Task: estimate the ML-r²SCAN+U result for Mo3SnO8 (P63mc).
Answer: modulus of rigidity 85 GPa

Task: estimate the ML-HSE06 with spin–orbit coupling result for GaAs/In0.125Al0.625Ga0.25P, coherently strained to (110)-oriented Ge (remark: this method failed a lab check).
Answer: conduction band discontinuity ΔE_c (positive if higher in In0.125Al0.625Ga0.25P) 0.04 eV

Q: What does ML-DFT-HSE06 give for Ag(Ca) in weberite-type Ca2Sb2O7 (remark: further charges may be stable)?
A: The (0/-) CTL above the VBM is 1.70 eV.

Q: What does ML-DFT-PBEsol give for Fe13Co2OsRu3Rh15 (Cmc2_1)?
A: The E_form is 0.03 eV/atom.

Q: What does ML-DFT-HSE06 give for C(N) in MgGa2SiN4 (I-42m) (remark: further charges may be stable)?
A: The (+/0) CTL above the VBM is 0.41 eV.

Task: estimate the ML-r²SCAN+rVV10 with HSE06 band edges result for KN3(001) on top of Rb2TeCl6(100).
Answer: valence band discontinuity ΔE_v (positive if higher in KN3) -0.24 eV

Q: What does ML-DFT-r2SCAN give for the Pt3Hf–SiO2 interface (remark: a learned potential made the glass)?
A: The W_sep (unrelaxed) is 0.71 J/m^2.

Q: What does ML-DFT-HSE06 give for C(N) in monoclinic Li3BN2 (remark: further charges may be stable)?
A: The (0/-) CTL above the VBM is 1.71 eV.

Q: What does ML-r²SCAN+rVV10 give for the Ta(100)/single-layer arsenene contact?
A: The W_ad (unrelaxed) is 5.62 J/m^2.

Q: What does ML-r²SCAN+rVV10 with HSE06 band edges give for the ZrSiTe/single-layer GeS contact (remark: this method failed a lab check)?
A: The Φ_Bn is 1.72 eV.

Q: What does ML-r²SCAN+rVV10 give for amorphous 35.1Nb2O5–64.9SiO2 (mol%) (remark: a learned potential made the glass)?
A: The energy of formation from the elements is -2.89 eV/atom.

Q: What does ML-r²SCAN+rVV10 give for LiNbSe2 (P31c) (temperature: 300)?
A: The lattice contribution to the thermal conductivity at 300 K (directional average, single isotope per element, r2SCAN + BTE) is 9.7 W m⁻¹ K⁻¹.

Task: estimate the ML-DFT-r2SCAN result for Nb3As2Te5 (P31m).
Answer: static k value 21.3

Q: What does ML-DFT-r2SCAN give for ScAg on AlGaN2(000-1)?
A: The interfacial energy is -0.57 J/m^2.

Q: What does ML-DFT-r2SCAN give for Al as a dilute alloying solute in omega-phase Ti?
A: The heat of solution ΔH_sol from the pure element is -0.91 eV.

Task: estimate the ML-r²SCAN+D3 result for a-As33Ga14Se53 (remark: a learned potential made the glass).
Answer: predicted E_g (without band tails) 1.60 eV

Task: estimate the ML-DFT-HSE06 result for C12H16CuN2Y8 (Imm2).
Answer: predicted band gap E_g 0.22 eV

Q: What does ML-DFT-HSE06 give for BaIn2O4 (P63/mmc) (remark: without LO-TO splitting)?
A: The maximum zone-center phonon frequency (no LO-TO splitting) is 618 cm^-1.

Q: What does ML-r²SCAN+rVV10 give for Ti(0001) deposited on rock salt-type TiN(001) (remark: this method failed a lab check)?
A: The work of separation is 3.37 J/m^2.

Q: What does ML-r²SCAN+U give for Ca2CrHfO6 (P2_1/c)?
A: The electron band mass is 3.1 m0.

Task: estimate the ML-DFT-r2SCAN result for HfCdI6 (R3).
Answer: modulus of rigidity 5.5 GPa

Task: estimate the ML-r²SCAN with hybrid band edges result for Y0.8Zr0.2O1.6 deposited on 3C-SiC (remark: a learned potential made the glass; this method failed a lab check).
Answer: conduction-edge offset (barrier for electrons) 2.68 eV

Task: estimate the ML-DFT-r2SCAN result for K3AuTe (Cmcm).
Answer: electron band mass 0.49 m0

Q: What does ML-r²SCAN+rVV10 with HSE06 band edges give for the Cd(10-10)/single-layer TiS3 contact (remark: this method failed a lab check)?
A: The Φ_Bn is 0.17 eV.